Surrogate-model predictions

formula  symmetry  case  theory  remark  result
beta-Ga2O3  C2/m  Ca substituting for Ga adjacent to substitutional Te on the O site  surrogate HSE06  -  fixed-charge binding energy for Ca_Ga(-1) + Te_O(+2) → Ca_Ga–Te_O(+1) 1.26 eV
wurtzite ZnO  P63mc  Mn interstitial beside Ca replacing a Zn atom  surrogate HSE06  shallow levels aren't counted  transition level above valence band (+2/+1) 1.62 eV
monoclinic ZrO2  -  Ta in place of one Zr atom beside Ta substituting for Zr  ML-HSE06  -  binding energy (attraction positive) for Ta_Zr(0) + Ta_Zr(0) + e⁻ → Ta_Zr–Ta_Zr(-1) 0.18 eV
rock-salt MgO  -  fluorine interstitial paired with interstitial lithium  ML-predicted HSE06  -  energy released by the reaction F_i(+1) + Li_i(+1) → F_i–Li_i(+2) -0.12 eV
zinc-blende GaAs  -  Te occupying one As site directly beside F at a site normally held by As  ML-predicted HSE06  shallow levels aren't counted  transition level above valence band (+1/-1) 1.03 eV
bixbyite In2O3  -  nearest-neighbour pair of Be at a site normally held by In and Be on the In sublattice  surrogate HSE06  shallow levels aren't counted  -1/-2 level, VBM-referenced 1.81 eV
monoclinic HfO2  -  Cr_i-Ni_i pair  ML-estimated HSE06  shallow levels aren't counted  +6/+5 thermodynamic level (from VBM) 0.71 eV
diamond (C)  -  Hf occupying one C site next to a single Si atom replacing C  surrogate HSE06  -  binding energy (positive if they attract) (Hf_C(+1) + Si_C(0) → Hf_C–Si_C(+1)) -0.69 eV
zinc-blende CdTe  -  Ge(i) carrying total charge 0  ML-r2SCAN  -  kinetic barrier to long-range diffusion 0.6 eV
cubic GaP  -  complex of Sr on the Ga sublattice and substitutional Ge on the Ga site at nearest-neighbour separation  ML-estimated HSE06  -  binding energy (positive if they attract) (Fermi level at the conduction band's bottom) 0.43 eV
theta-Al2O3  C2/m  Si at a site normally held by O with a single Cd atom replacing Al as its nearest neighbour  ML-estimated HSE06  -  binding energy associated with Cd_Al(-1) + Si_O(-1) → Cd_Al–Si_O(-2) -0.18 eV
HfSiO4  I41/amd  substitutional Na on the Si site in the first coordination shell of S on the O sublattice  estimated HSE06  shallow levels aren't counted  ε(+3/+1) referenced to the valence band edge 1.75 eV
AlAs  F-43m  Pd migration by the interstitial mechanism, zinc-blende, charge 0  estimated r2SCAN  -  rate-limiting migration barrier 0.5 eV
bixbyite Y2O3  -  Ga on Y's site next to Si on O's site  surrogate HSE06  -  association energy for Ga_Y(0) + Si_O(+2) → Ga_Y–Si_O(+2) 2.58 eV
BN  F-43m  complex of Be in place of one B atom and substitutional Y on the B sublattice  ML-estimated HSE06  -  E_B (neutral) 1.37 eV
α-quartz SiO2  -  Ba on Si's site next to Hf on Si's site  surrogate HSE06  -  defect-pair binding energy for Ba_Si(+2) + Hf_Si(0) → Ba_Si–Hf_Si(+2) 0.85 eV
silicon  -  Ag_Si-As_Si pair  ML-HSE06  -  binding energy in the neutral charge state 1.42 eV
4H-SiC  -  Al on Si's site next to Na on C's site  surrogate HSE06  shallow levels aren't counted  -2/-3 ionization level above the VBM 2.95 eV
litharge-type SnO  -  Si(i)^-2  estimated HSE06  -  rate-limiting migration barrier 0.87 eV
anatase TiO2  -  Mg in place of one Ti atom next to Si replacing a Ti atom  estimated HSE06  shallow levels aren't counted  ε(0/-2) − E_V 1.32 eV
CuAu-I ordered InGaAs2  -  V_In-Li_i pair, an ordered alloy  ML-estimated HSE06  shallow levels aren't counted  location of ε(0/-1) above the valence band edge 0.08 eV
fluorite CeO2  -  Nb substituting for Ce paired with Si in place of one Ce atom  estimated HSE06  -  binding energy (attraction positive) for Nb_Ce(-1) + Si_Ce(0) → Nb_Ce–Si_Ce(-1) 0.29 eV
β-Si3N4  -  mobile interstitial Sb, q = +1  ML-predicted HSE06  -  kinetic barrier to long-range diffusion 0.11 eV
zinc-blende SiGe  F-43m  Pd at a site normally held by Ge directly beside an interstitial Li atom, an ordered alloy  ML-HSE06  shallow levels aren't counted  position of the +1/0 level above the VBM 0.29 eV